Estimated by a model fitted to DFT

| formula | theory | remark | result |
|---|---|---|---|
| P6/mmm FeSn(0001) on P21/c Ca3WO6(001) | ML-r²SCAN+rVV10 | this method failed a lab check: work of separation | work per unit area to separate the interface into two free surfaces 1.1 J/m^2 |
| Dy(10-10) [P63/mmc] with a NiSi(111) [Pnma] overlayer | ML-r²SCAN+rVV10 | - | work per unit area to separate the interface into two free surfaces 3.5 J/m^2 |
| DyH2(110) [Fm-3m] with a Pd4Se(100) [P-421c] overlayer | ML-r²SCAN+rVV10 | - | work per unit area to separate the interface into two free surfaces 3.12 J/m^2 |
| HfO2(001) [P42/nmc] with a NdZn(110) [Pm-3m] overlayer | ML-r²SCAN+rVV10 | this method failed a lab check: work of separation | work per unit area to separate the interface into two free surfaces 1.67 J/m^2 |
| Im-3m Na(100) on Pmmn Cu3Al(021) | ML-r²SCAN+rVV10 | - | work per unit area to separate the interface into two free surfaces 1.34 J/m^2 |
| LiCl(100) [Fm-3m] with a KH(100) [Fm-3m] overlayer | ML-r²SCAN+rVV10 | - | work per unit area to separate the interface into two free surfaces 0.23 J/m^2 |
| Al2TiO5(010) [Cmcm] with a Cu6Sn5(100) [C2/c] overlayer | ML-r²SCAN+rVV10 | this method failed a lab check: work of separation | work per unit area to separate the interface into two free surfaces 0.62 J/m^2 |
| Ti(0001)/CaTiO3(001) stack | ML-r²SCAN+rVV10 | this method failed a lab check: a work of adhesion's change between two substrates | reversible work per unit area to separate the interface into two free surfaces 2.83 J/m^2 |
| ZnS(100) [F-43m] with a K(110) [Im-3m] overlayer | ML-r²SCAN+rVV10 | this method failed a lab check: work of separation | work per unit area to separate the interface into two free surfaces 0.88 J/m^2 |
| InPO4(010) [Cmcm] with a SrMg2N2(10-11) [P-3m1] overlayer | ML-r²SCAN+rVV10 | - | work per unit area to separate the interface into two free surfaces 1.34 J/m^2 |
| RbCl(100) [Fm-3m] with a Ca2SnO4(010) [Pbam] overlayer | ML-r²SCAN+rVV10 | - | work per unit area to separate the interface into two free surfaces 0.67 J/m^2 |
| GaAs(111)B [F-43m] with a KTbS2(0001) [R-3m] overlayer | ML-r²SCAN+rVV10 | - | work per unit area to separate the interface into two free surfaces 0.8 J/m^2 |